Pd4Bi5Sn4Cu5Se2 [Immm, No. 71] | ML-r2SCAN | bulk modulus under hydrostatic loading: 81 GPa
MnZnCaF6 [P-31c, No. 163] | ML-r2SCAN+U+rVV10 | bulk modulus under hydrostatic loading: 77 GPa